Approximate values: calculated results with some random noise added.

The approximate HSE06 value of the band offset CBM(Ge) − CBM(Si) for the Ge-on-Si(111) heterointerface is 0.38 eV.
As for As for Si in plane 3 (site 2, with 2 Ge and 2 Si as neighbours) at a contact of amorphous Ti0.50(Si,Ge)0.50 on Si0.5Ge0.5, wide sample 10, the ΔSBH for electrons with approximate HSE06 + SOC comes out at about -0.3 eV.
Question: For antimony diffusing interstitially in zinc blende BAs (singly positive), what is the migration barrier in all three dimensions in approximate HSE06? Answer: 3.58 eV.
The value we adopt for the approximate HSE06 segregation energy from bulk Si of the Ge/Si(110) heterojunction with Li incorporated interstitially at the interface (1.59 × 10¹⁴ atoms per square centimeter) is about -0.15 eV.
The metastable (+/0) defect level above the top of the valence band for the niobium–vacancy complex (NbTi–VTi) in rutile TiO2 (P4_2/mnm) (remark: sensitive to the host's soft mode; the host may rearrange around Nb_Ti–v_Ti(+1); the host may rearrange around Nb_Ti–v_Ti(0)), according to approximate HSE06, is 1.2 eV.
With exchange and correlation described by approximate r2SCAN, the Eb(sol–vac) (attraction positive) for the titanium–vacancy pair moving on the copper sublattice in Cu is about 0.06 eV.
Property: pair binding energy for Na_Cd′ + Va_Te•• -> (Na_Cd-Va_Te)• (> 0 is attractive); system: the sodium–vacancy complex (NaCd–VTe) in CdTe; approximate r2SCAN value: 1.24 eV.
In the approximate HSE06 description of the carbon–zirconium complex (CO–ZrHf) in monoclinic HfO2, the metastable (3+/2+) defect level below the bottom of the conduction band is 2.75 eV.
Q: What is the approximate HSE06 migration barrier in all three dimensions for titanium diffusing interstitially in Si (net charge 0, unpaired electrons: 2)? A: 1.5 eV.
Density functional theory with approximate HSE06 puts the donor ionization energy (+/0) for the magnesium–zinc complex (MgIn–ZnIn) in bixbyite In2O3 (Ia-3) (remark: the host may rearrange around Mg_In–Zn_In(+1)) at 2.18 eV.
The approximate r2SCAN+rVV10 with HSE06 band edges data give the band offset CBM(NbFeSb) − CBM(La2SiO5) for F-43m NbFeSb(110) on P21/c La2SiO5(010) as -1.13 eV.
Checked the approximate HSE06 pair binding energy for O_N• + Ti_Al• -> (O_N-Ti_Al)•• (> 0 is attractive) for the oxygen–titanium complex (ON–TiAl) in AlN and got about -1.49 eV.
In this work, the pair binding energy for B_Si′ + C_i• + h⁺ -> (B_Si-C_i)• (> 0 is attractive) for the boron–carbon complex (B_Si–C_i) in Si at the approximate HSE06 level is 1.77 eV.
Within approximate HSE06, the interfacial segregation energy relative to bulk GaAs for Ge in place of Ga or In at the interface of In0.25Ga0.75As on GaAs(001) (1.56×10¹⁴ per cm²) comes to -0.03 eV.
If approximate HSE06 + SOC is used for the interface of InAsP (62.5% P) with InAlP (81.25% In) on InP(001), the resulting band offset CBM(In0.8125Al0.1875P) − CBM(InAs0.375P0.625) is 0.2 eV.
The approximate r2SCAN+rVV10 with HSE06 band edges value of the Schottky barrier Φn for I4/mmm Gd2BiO2(101) on Pbca HfO2(010) (remark: this method failed a lab check: a barrier's change between two metals on one substrate; 4f levels left out) is 0.72 eV.
The approximate r2SCAN result for the migration barrier in all three dimensions of the magnesium–vacancy pair moving on the titanium sublattice in C54 TiSi2 (remark: 2 of the search's elastic bands or relaxations gave no result, which could hide a lower path) is 4.1 eV.
Result for the indium–beryllium complex (In_Ga–Be_i) in GaN, approximate r2SCAN level, pair binding energy for In_Ga× + Be_i•• -> (In_Ga-Be_i)•• (> 0 is attractive): about 0.5 eV.
